Calculated results with some random noise added

| compound | space group | case | method | remark | result |
|---|---|---|---|---|---|
| InGaZnO4 | P2/m | Al on Zn's site next to interstitial F, an ordered alloy | approximate hybrid DFT (HSE06) | F_i can rearrange into a lower defect | pair binding energy (neutral defects, positive = bound) 2.98 eV |
| baddeleyite-type HfO2 | - | Y_Hf-Li_i associate | approximate hybrid DFT (HSE06) | some electrons of Y_Hf–Li_i(-2) may be the host's own | charge-state transition level (0/-2) referenced to the VBM 5.24 eV |